ML-r2SCAN meta-GGA predicts that Cs₂SrPbF₆ [#225] has an estimated energy band gap of 5.42 eV.
ML-r2SCAN+rVV10 gives Nb₃VC₄S₂ [#15] an estimated energy band gap of 0.00 eV.
ML-r2SCAN+U gives NaNiInF₆ [#1] an estimated energy band gap of 4.19 eV.
ML-r2SCAN meta-GGA predicts that Sc₃Cu₅ [#2] has an estimated energy band gap of 0.00 eV.
ML-r2SCAN meta-GGA predicts that CoFeSc₂GaO₇ [#186] has an estimated energy band gap of 0.69 eV.
ML-r2SCAN0 gives LaAg₄P₃IrF₁₃ [#194] an estimated energy band gap of 3.87 eV.
ML-r2SCAN meta-GGA gives Sc₃TaCuO₈ [#1] an estimated energy band gap of 1.25 eV.
ML-r2SCAN meta-GGA gives Sr₂YIn₄Ge₃ [#115] an estimated energy band gap of 0.00 eV.